Learned estimates of DFT results for possibly hypothetical materials.

## Si33C31 (space group Pm)
ML-HSE results
estimated energy band gap: 2.07 eV

## SnAl₂₃B₈N₃₂ (space group P1)
ML-DD-r2SCANH with spin-orbit coupling results
estimated energy band gap: 2.35 eV

## W₃MoCa₄S₁₆ (space group P-6m2)
ML-HSE06+D3 results
estimated energy band gap: 1.50 eV

## HgBe4TeSe3 (space group Cm)
ML-GW (G0W0 from r2SCAN) results
estimated energy band gap: 1.97 eV

## HfAg₄Se₄ (space group I-42m)
ML-HSE results
estimated energy band gap: 1.98 eV

## Cs2Sn2O3 (space group R-3m)
ML-HSE results
estimated energy band gap: 1.76 eV

## MnHgK₂Cl₄ (space group I-42m)
ML-GW (G0W0 from HSE06) results
estimated energy band gap: 4.90 eV

## Na2CaF4 (space group I4/mmm)
ML-HSE results
estimated energy band gap: 8.12 eV

## Sn₃Ga₇TiLiO₁₆ (space group P2)
ML-HSE results
estimated energy band gap: 3.53 eV

## LiMnSe2 (space group Pnnm)
an ML model of an optimally tuned hybrid with spin-orbit coupling results
estimated energy band gap: 0.86 eV

## La2NiAs2Pd (space group P63/m)
ML-HSE results
estimated energy band gap: 0.00 eV

## HfCdSb2 (space group P3m1)
ML-HSE results
estimated energy band gap: 0.00 eV

## GaPSe₂S₂ (space group P222)
ML-G0W0 with spin-orbit coupling results
estimated energy band gap: 3.33 eV

## MgPt2 (space group P63/mmc)
ML-HSE results
estimated energy band gap: 0.00 eV

## Ac₅PTe₄ (space group P-42m)
ML-HSE results
estimated energy band gap: 0.00 eV

## W₂Ta₂BaK₃O₁₂ (space group Pn-3m)
ML-HSE results
estimated energy band gap: 0.00 eV